Estimates for ideal, clean interfaces

surrogate r²SCAN+rVV10 predicts that tetragonal ZnF2(101) covered by L10 MnPt(101) (remark: this method failed a lab check: work of separation) has a work of separation (WoS) of 1.27 J m⁻².